Output of a DFT surrogate for possibly hypothetical materials (not simulated directly).

Calculations on CaO(001) with a CuZn(110) overlayer with ML-r2SCAN+rVV10 with HSE06 band edges yield a Schottky barrier Φ<sub>n</sub> of 2.9 eV.
Calculations on cubic Rb<sub>2</sub>AgRhF<sub>6</sub> (Fm-3m) with ML-r2SCAN (remark: without LO-TO splitting) yield a highest phonon wavenumber at q = 0 (without LO–TO splitting) of 549 cm-1.
With ML-r2SCAN, we obtain for the V<sub>N</sub>[0] defect in hexagonal Sc<sub>2</sub>Hf<sub>5</sub>NbN<sub>8</sub> (P6<sub>3</sub>/mmc) (N-rich) an energy of formation of 3.1 eV.
Calculations on trigonal V<sub>2</sub>Mo<sub>3</sub>Cr<sub>4</sub> (P-3m1) with ML-r2SCAN yield a ΔH<sub>f</sub> of 0.1 eV per atom.
Calculations on the Cl<sub>O</sub> defect in trigonal BAsO<sub>4</sub> (P3<sub>1</sub>21) (in the growth that favours it most) with ML-r2SCAN with HSE06 band edges (remark: further charges may be stable) yield an E<sub>form</sub> (E<sub>F</sub> at midgap) of 2.9 eV.
With ML-r2SCAN, we obtain for Re3Ti on amorphous HfSiO4 (remark: a learned potential made the glass) a work of separation W<sub>sep</sub> without relaxation of 2.2 J m-2.
With ML-r2SCAN+rVV10, we obtain for the (105) surface of CaCdF4 (P4/mmm) a VBM depth below vacuum of 8.3 eV.
Calculations on Ca3Sn2 (Ia-3) with ML-r2SCAN yield a r2SCAN-BTE orientationally averaged lattice thermal conductivity at 300 K in the isotopically pure limit of 1.7 W/m·K.
Calculations on rhombohedral Ca<sub>2</sub>La<sub>3</sub>Sb<sub>3</sub>O<sub>14</sub> (R-3m) with ML-HSE06 yield an estimated energy gap of 4.3 eV.
With ML-r2SCAN, we obtain for hexagonal V<sub>11</sub>Co<sub>3</sub> (P6/mmm) an elastic shear modulus of 90 GPa.
With ML-r2SCAN+rVV10, we obtain for amorphous La58Ti27Al15 oxide (remark: a learned potential made the glass) a formation energy of -3.6 eV per atom.
With ML-r2SCAN, we obtain for tetragonal Y<sub>2</sub>NiIr<sub>3</sub>Ga<sub>4</sub> (P-4m2) an estimated energy gap of 0.0 eV.
Calculations on rhombohedral Y<sub>2</sub>ZnNiO<sub>6</sub> (R-3) with ML-r2SCAN+U yield an effective mass of a hole (m*<sub>h</sub>) of 1.6 m₀.
Calculations on amorphous Hf23.3Al7.3Sc3.3Y2.6O57.8N5.7 with ML-r2SCAN (remark: a learned potential made the glass) yield a static relative permittivity ε<sub>r</sub> of 18.
With ML-r2SCAN+rVV10 with HSE06 band edges, we obtain for Pa-3 MgTe2(100) on Pnma MoO3(100), fit 2 a valence band step from MoO<sub>3</sub> to MgTe<sub>2</sub> of 2.8 eV.
With ML-r2SCAN, we obtain for monoclinic CaAl<sub>2</sub>SnO<sub>6</sub> (P2<sub>1</sub>/m) a ΔH<sub>f</sub> of -2.9 eV per atom.
Calculations on chalcopyrite AgAlTe<sub>2</sub>(101) on top of rhombohedral RbSmO<sub>2</sub>(0001) with ML-r2SCAN+rVV10 (remark: this method failed a lab check) yield an interface separation energy of 0.2 J m-2.
With ML-r2SCAN+rVV10 with HSE06 band edges, we obtain for Ti<sub>3</sub>C<sub>2</sub>Cl<sub>2</sub>/monolayer WSe<sub>2</sub> (remark: this method failed a lab check) a Schottky barrier Φ<sub>n</sub> of 1.1 eV.
With ML-r2SCAN+rVV10, we obtain for monoclinic Li<sub>4</sub>CaPu<sub>2</sub>MnBr<sub>16</sub> (C2/c) an estimated energy gap of 0.6 eV.
Calculations on monoclinic Ca<sub>8</sub>Zn<sub>7</sub>SnO<sub>16</sub> (Cm) with ML-r2SCAN yield an electron effective mass m* of 0.6 m₀.
Calculations on monoclinic ScAl<sub>3</sub>N<sub>4</sub>(010) [wurtzite (11-20)] on rhombohedral Ga<sub>2</sub>O<sub>3</sub>(0001) with ML-r2SCAN+rVV10 with HSE06 band edges yield a valence band step from Ga<sub>2</sub>O<sub>3</sub> to ScAl<sub>3</sub>N<sub>4</sub> of 1.5 eV.
With ML-r2SCAN with HSE06 band edges, we obtain for the V<sub>O</sub> defect in rhombohedral GaFe<sub>7</sub>O<sub>12</sub> (R-3) (in the growth that favours it most) (remark: further charges may be stable) an E<sub>form</sub> (E<sub>F</sub> at midgap) of 1.0 eV.
With ML-r2SCAN+rVV10, we obtain for orthorhombic Ti<sub>3</sub>B<sub>4</sub>(001) on top of cubic LaAlO<sub>3</sub>(110) (remark: this method failed a lab check) an interface separation energy of 1.9 J m-2.
Calculations on Hg on S's site in Sr2HgS3 (Pnma) with ML-HSE06 (remark: further charges may be stable) yield an acceptor ionization energy (0/1-) of 2.1 eV.
With ML-r2SCAN+rVV10, we obtain for trigonal Li<sub>2</sub>PuBr<sub>6</sub> (P-31m) an electron effective mass m* of 18 m₀.
Calculations on rhombohedral YCr<sub>3</sub>Sb<sub>2</sub>O<sub>9</sub> (R-3c) with ML-r2SCAN+U yield a ΔH<sub>f</sub> of -2.3 eV per atom.
With ML-r2SCAN, we obtain for a-SiO<sub>2</sub>/(Nb,Te)O<sub>x</sub>/a-HfO<sub>2</sub> (Nb:Te = 50:50 in the interlayer) (remark: a learned potential made the glass; this method failed a lab check; the HfO2 is largely crystalline) a threshold voltage shift ΔV<sub>th</sub> of -0.64 V.
With ML-HSE06, we obtain for the (20-1) surface of SnTe2F10 (C2/c) (from the bulk band edges) a VBM depth below vacuum of 8.5 eV.
Calculations on Ca vacancy diffusion in orthorhombic CaTiTe<sub>3</sub> (Pnma) (ion charge: 2, path: the easiest) with ML-r2SCAN on a learned potential's paths yield a migration barrier of 1.2 eV.
With ML-HSE06, we obtain for monoclinic Si<sub>3</sub>P<sub>2</sub>Se<sub>2</sub>S<sub>6</sub>O<sub>27</sub> (P2<sub>1</sub>/c) an estimated energy gap of 5.2 eV.
With ML-r2SCAN+rVV10, we obtain for Ge2As4Se3S9 (Cm) an estimated energy gap of 1.4 eV.
Calculations on orthorhombic LuNiGe<sub>4</sub> (Cmmm) with ML-r2SCAN yield an elastic shear modulus of 56 GPa.